Estimated by a model fitted to DFT

With ML-HSE06, we obtain for the Mn interstitial and a vacancy on the O sublattice side by side in rhombohedral LaAlO3 [R-3c] a neutral complex dissociation energy of 1.01 eV.
With ML-estimated HSE06, we obtain for the Cr_i-O_i complex in monoclinic HfO2 [P21/c] (remark: shallow levels aren't counted) a -2/-3 level relative to the VBM of 5.31 eV.
Calculations on interstitial Ni beside Sr in place of one La atom in hexagonal La2O3 with surrogate HSE06 yield an energy released by the reaction Sr_La(-1) + Ni_i(+1) → Sr_La–Ni_i(0) of 0.38 eV.
With ML-estimated HSE06, we obtain for the first-neighbour pair formed by In on the Al sublattice and the H_i defect in w-AlN a pair binding energy at total charge -1 of 0.19 eV.
Calculations on substitutional Se on the O sublattice beside P in place of one Hf atom in HfZrO4 [Pc] (an ordered alloy) with estimated HSE06 (remark: shallow levels aren't counted) yield a (+1/-1) level measured from the valence band maximum of 4.37 eV.
Calculations on the P_As substitutional defect with interstitial O as its nearest neighbour in zinc-blende GaAs with surrogate HSE06 yield a binding energy of the complex formed via P_As(0) + O_i(0) → P_As–O_i(0) of 0.4 eV.
With estimated HSE06, we obtain for Y substituting for Al beside a B_Al substitution in α-Al2O3 (remark: shallow levels aren't counted) an energy of the +2/+1 transition above the valence band top of 0.29 eV.
Calculations on the Mo_B-O_N pair in cubic BN with ML-estimated HSE06 (remark: shallow levels aren't counted) yield a transition level above valence band (-1/-2) of 5.22 eV.